Approximate values from a learned model (not first-principles results)

Task: estimate the ML-r²SCAN shifted to the HSE06 gap result for orthorhombic Cl2Co2O5Sr3 in Imm2.
Answer: real part of the complex refractive index at 589 nm 2.35